Surrogate-model predictions

zinc-blende BAs, Be_i-Co_i complex | ML-predicted HSE06 (remark: shallow levels aren't counted) | transition level below conduction band (+1/0) 0.31 eV
rutile GeO2, nitrogen replacing an oxygen atom beside substitutional carbon on the oxygen sublattice | ML-HSE06 (remark: shallow levels aren't counted) | transition level above valence band (+5/+3) 0.93 eV
Si2N2O in Cmc21, nitrogen on the oxygen site paired with titanium substituting for silicon | estimated HSE06 (remark: shallow levels aren't counted) | transition level above valence band (-2/-3) 6.33 eV
α-BeO, Mo on Be's site next to interstitial H | estimated HSE06 (remark: shallow levels aren't counted) | -2/-3 level, VBM-referenced 8.92 eV
Cu2O in Pn-3m, interstitial iron diffusion, cuprite, charge 0 | estimated HSE06 | migration enthalpy 0.55 eV
silicon, one H atom in an interstitial position directly beside an interstitial Cu atom | ML-estimated HSE06 | binding energy when E_F lies at the conduction band's bottom 1.18 eV
rhombohedral LaAlO3, N atom at an interstitial site [-1] | ML-predicted HSE06 | energy barrier for diffusion (excluding formation) 1.4 eV
wurtzite AlN, vacancy of Al next to interstitial C | ML-HSE06 (remark: shallow levels aren't counted) | -2/-3 ionization level above the VBM 4.52 eV